Neural-network predictions (not first-principles results):

C9H4Br3N (P21/c); ML-r2SCAN+rVV10; mean electron mass 4.6 electron masses
K2SnS3 (#2), temp. 300 K; ML-r2SCAN+rVV10; isotopically pure lattice thermal conductivity 0.72 W/(m K)
amorphous Ge70Te21Se9; an ML model of a learned potential; density 5.03 g/cm³
HfBr (#225), (100) slab; ML-r²SCAN; adsorption energy of H by r2SCAN -0.34 eV
BaCd(SeO3)2 (#62); ML-r2SCAN0; static permittivity 9.1
crystalline Ti3Mo–a-ZrO2 interface, with 2 interfacial O atoms per nm²; ML-r²SCAN (remark: a learned potential made the glass; this method failed a lab check); effective work function 3.58 eV
Hf2Si on top of InGaP2(001); ML-r²SCAN; interface energy 0.15 J/m²
SrAlO(BO3) (Cccm); ML-r²SCAN; hole mass 4.4 m_e
K4BaSi3O9 (#40); ML-HSE; electronic permittivity 2.48
CaC6 (#3); ML-r²SCAN; shear modulus 91 GPa
Co(0001)/HfO2(111) (baddeleyite type) stack; ML-r2SCAN+rVV10 (remark: this method failed a lab check); work of separation 1.36 J/m²
Y5Sn3 on top of InGaP2(001); ML-r²SCAN; interface energy -1.16 J/m²